Machine-learning estimates, not calculations

Compound & Space group & Case & Functional & Result \\
\hline
anatase TiO2 & - & V_O-Ti_i complex & ML-HSE06 & fixed-charge binding energy for v_O(+2) + Ti_i(+3) → v_O–Ti_i(+5) -0.49 eV \\
cubic BAs & F-43m & substitutional Lu on the B site adjacent to the N_i defect & ML-estimated HSE06 & binding energy with pair and constituents neutral 0.42 eV \\
wurtzite AlN & - & vacancy of N next to a vacancy of N & surrogate HSE06 & binding energy of the complex formed via v_N(0) + v_N(0) → v_N–v_N(0) 1.03 eV \\
zircon (ZrSiO4) & - & substitutional In on the Zr site immediately neighbouring Cd substituting for Si & ML-estimated HSE06 & charge-conserving binding energy for Cd_Si(-2) + In_Zr(-1) → Cd_Si–In_Zr(-3) -0.62 eV \\
wurtzite GaN & - & Si on the Ga sublattice and an extra Ni atom between lattice sites on neighbouring sites & estimated HSE06 & binding energy (positive if they attract) (Si_Ga(+1) + Ni_i(+2) → Si_Ga–Ni_i(+3)) -1.25 eV \\
bulk 2H-WSe2 & - & single Cd atom replacing W directly beside a single Al atom replacing W & estimated HSE06 & binding energy for Al_W(-1) + Cd_W(0) → Al_W–Cd_W(-1) 0.65 eV \\
diamond cubic Si & - & nearest-neighbor pair of a Fe_i interstitial and tellurium at a silicon site & ML-estimated HSE06 & binding energy (Fermi level at mid-gap) -0.02 eV \\
sapphire (Al2O3) & - & Be_Al-Ca_Al pair & estimated HSE06 & neutral-state association energy 1.14 eV \\
alpha-BeO & - & Br_O substitutional defect and the Li interstitial side by side & estimated HSE06 & pair binding energy (Br_O(-1) + Li_i(+1) → Br_O–Li_i(0)) 1.91 eV \\
germanium & - & first-neighbour pair formed by a single Be interstitial and the Bi-on-Ge substitution & ML-estimated HSE06 & binding energy of the complex formed via Bi_Ge(+1) + Be_i(0) → Bi_Ge–Be_i(+1) 0.44 eV \\
InGaZnO4 & P2/m & nearest-neighbor pair of Na in place of one Zn atom and Mg on the Ga site, an ordered alloy & ML-estimated HSE06 & reaction energy gain for Mg_Ga(0) + Na_Zn(0) → Mg_Ga–Na_Zn(0) 0.3 eV \\
monoclinic HfO2 & P21/c & nearest-neighbor pair of an Y_Hf substitution and Na substituting for Hf & ML-estimated HSE06 & E_B (neutral) 0.89 eV \\
zinc-blende GaAs & - & Lu substituting for Ga paired with Si substituting for Ga & estimated HSE06 & binding energy (positive if they attract) (Fermi level at the conduction band's bottom) 0.06 eV \\
cubic Y2O3 & Ia-3 & C on O's site next to Ga on O's site & surrogate HSE06 & energy lowering upon pairing, C_O(+4) + Ga_O(+1) → C_O–Ga_O(+5) 2.23 eV \\
molybdenite (MoS2) & P63/mmc & Te-on-S substitution with one C atom in place of a host S atom as its nearest neighbour & ML-HSE06 & binding energy associated with C_S(0) + Te_S(0) → C_S–Te_S(0) 0.37 eV \\
low quartz (SiO2) & - & substitutional Hf on the Si site directly beside interstitial Be & estimated HSE06 & complex binding energy, Hf_Si(0) + Be_i(0) → Hf_Si–Be_i(0) 0.61 eV \\